{"compound": "P42/nmc HfO2(101) on C2/m Zn2V2O7(110)", "method": "ML-r²SCAN+rVV10 with HSE06 band edges", "valence band offset Ev(HfO₂) − Ev(Zn₂V₂O₇) [eV]": -0.02}
{"compound": "Pnma BaCl2(100) on Fm-3m GeTe(111)", "method": "ML-r²SCAN+rVV10 with HSE06 band edges", "valence band offset Ev(BaCl₂) − Ev(GeTe) [eV]": -3.85}